# Learned estimates of DFT results for real and hypothetical materials

When LiY2ScO (P4/mmm) is calculated with ML-r²SCAN, the E<sub>coh</sub> is 4.53 eV atom⁻¹.
We ran ML-r2SCAN+rVV10 on Si<sub>2</sub>Se<sub>3</sub> (C2/m) and found that its E<sub>coh</sub> is 3.96 eV atom⁻¹.
When Cu3Rh2Ga8 (P2/m) is calculated with ML-r²SCAN, the E<sub>coh</sub> is 3.77 eV atom⁻¹.
We ran ML-r2SCAN+rVV10 on Bi<sub>2</sub>AgS<sub>3</sub>Cl (P2<sub>1</sub>/m) and found that its E<sub>coh</sub> is 3.23 eV atom⁻¹.
When PbNi<sub>6</sub>Y<sub>12</sub> (Im-3) is calculated with ML-r²SCAN, the E<sub>coh</sub> is 4.55 eV atom⁻¹.
When ZnCaBaAs<sub>2</sub> (Cmc2<sub>1</sub>) is calculated with ML-r2SCAN+rVV10, the E<sub>coh</sub> is 3.67 eV atom⁻¹.
When Ag<sub>2</sub>TlSc<sub>21</sub>C<sub>14</sub>Sb<sub>12</sub> (R-3) is calculated with ML-r²SCAN, the E<sub>coh</sub> is 5.38 eV atom⁻¹.
We ran ML-r²SCAN on Pt<sub>2</sub>Pd<sub>4</sub>Y<sub>2</sub>B (I4/mmm) and found that its E<sub>coh</sub> is 5.62 eV atom⁻¹.
We ran ML-r²SCAN on Ga<sub>2</sub>Cu<sub>5</sub> (C2/m) and found that its E<sub>coh</sub> is 3.67 eV atom⁻¹.
When Rh<sub>5</sub>Au (P6/mmm) is calculated with ML-r²SCAN, the E<sub>coh</sub> is 4.95 eV atom⁻¹.
When Ti3Al3O2 (Cmmm) is calculated with ML-r²SCAN, the E<sub>coh</sub> is 5.33 eV atom⁻¹.
When Fe<sub>9</sub>Ti<sub>2</sub>Ca (P4/mmm) is calculated with ML-r²SCAN, the E<sub>coh</sub> is 4.44 eV atom⁻¹.
We ran ML-r2SCAN+rVV10 on Sr3Pb2O7 (Cmcm) and found that its E<sub>coh</sub> is 4.79 eV atom⁻¹.
We ran ML-r²SCAN on Co<sub>2</sub>Hf<sub>5</sub>Sb<sub>2</sub> (Cmcm) and found that its E<sub>coh</sub> is 5.65 eV atom⁻¹.
We ran ML-r2SCAN+rVV10 on AuRhSr<sub>6</sub> (C2/m) and found that its E<sub>coh</sub> is 2.97 eV atom⁻¹.
We ran ML-r²SCAN on barium hexafluorosilicate (R-3) and found that its E<sub>coh</sub> is 5.39 eV atom⁻¹.